Calculated results with some random noise added

{"compound": "cubic SiC", "space_group": "#216", "system": "Ni_i diffusion, 3C, neutral", "method": "approximate DFT (r2SCAN)", "migration barrier (in all three dimensions) [eV]": 2.78}
{"compound": "orthorhombic HfO2", "space_group": "#29", "system": "N_O–N_O", "method": "approximate hybrid DFT (HSE06)", "transition level above valence band (+2/+1) [eV]": 2.21}